RT ML-estimated C44 of Al0.92Fe0.08PO4: 28.2 gigapascals